Neural-network predictions for possibly hypothetical materials (not calculations):

With ML-DFT (r2SCAN), we obtain for CdPt on amorphous ZrO2 (remark: a learned potential made the glass; this method failed a lab check) an effective metal work function of 4.3 eV.
With ML-r2SCAN+rVV10, we obtain for amorphous Bi2O3-PbO-ZrO2 (molar ratio 43.9:44.6:11.5) (remark: a learned potential made the glass) a Young's modulus of 35 GPa.
Calculations on Li2CdI4(0 0 1) (P-1) with ML-DFT (r2SCAN) yield an ionisation energy of 6.8 eV.
With ML-DFT (r2SCAN), we obtain for Ni3Pd2Pt6(0 0 1) (P-1) a work function φ of 5.2 eV.
With ML-r2SCAN, with HSE06's ε∞, we obtain for CaCoSi4O10 (Fm-3m) a static dielectric constant κ of 7.
Calculations on amorphous CaO/B2O3-doped SiO2 (3.1 mol% CaO and 2 mol% B2O3) with ML-r2SCAN+rVV10 (remark: a learned potential made the glass) yield a Young's modulus of 65 GPa.
With ML-DFT (r2SCAN), we obtain for LaSc6TaRh14 (P2/m) a plasma energy of 3.3 eV.
With ML-r2SCAN with HSE06 band edges, we obtain for interstitial oxygen (O_i) in Ca5Ga6O14 (Cmc21) (remark: further charges may be stable) an acceptor ionization energy (0/−) of 2.6 eV.
Calculations on a silicon vacancy (V_Si) in stannite Ag2ZnSiS4 with ML-r2SCAN with HSE06 band edges (remark: further charges may be stable) yield an acceptor ionization energy (0/−) of 1.2 eV.
Calculations on hexagonal Si3N4(10-10)/orthorhombic Zn2SnO4(010) [spinel (110)] with ML-r2SCAN+rVV10 with HSE06 band edges yield a valence band offset ΔEv (positive if lower in Zn2SnO4) of 0.8 eV.
Calculations on La5Ge2S2 (Cmce) with ML-r2SCAN+rVV10 yield a ΔEf of -1.5 eV/atom.
With ML-r2SCAN+rVV10 with HSE06 band edges, we obtain for Fm-3m NaBr(100) on I-42d MgGeP2(001) a valence band offset ΔEv (positive if lower in MgGeP2) of -2.6 eV.
With ML-DFT (r2SCAN), we obtain for Al alloyed with Zr (T = 500 K) a grain-boundary segregation free energy ΔG_seg of -0.5 eV.
With ML-DFT (r2SCAN), we obtain for LiAl3H (P4/nmm) a ΔEf of -0.1 eV/atom.
Calculations on BiSbS4 (P2/m) with ML-r2SCAN+rVV10 yield a compression modulus of 32 GPa.
Calculations on Sr2InNpF8 (P2/m) with ML-r2SCAN+rVV10 yield a CBM effective mass of 8 m₀.
With ML-r2SCAN+rVV10, we obtain for TiNb4Se5S3 (P63mc) a ΔEf of -1.2 eV/atom.
Calculations on Nb(110) on Al-ended LiAlO2(101) (γ-LiAlO2 structure) with ML-r2SCAN+rVV10 with HSE06 band edges yield a φBn of 2.6 eV.
Calculations on bilayer TiSiTe with ML-r2SCAN+rVV10 (remark: this method failed a lab check) yield an ideal work of separation of 0.46 J m⁻².
With ML-DFT (r2SCAN), we obtain for a neutral germanium vacancy (V_Ge) in Rh4Zn3Ge (R-3m) (Ge-rich) an E_form of 3.2 eV.
With an ML model of a learned potential, we obtain for amorphous As78Al17Sr5 oxynitride with 35% N a mass density of 4.0 g/cm³.
With ML-r2SCAN+rVV10, we obtain for bilayer TaS4I (remark: this method failed a lab check) an ideal work of separation of 0.25 J m⁻².
With ML-r2SCAN+rVV10, we obtain for amorphous HfO2-SnO2 (47 mol% SnO2, balance HfO2) (remark: a learned potential made the glass) a Young's modulus of 138 GPa.
Calculations on Sm6Y4O15 (C2) with ML-DFT (r2SCAN) yield an effective hole mass of 5 m₀.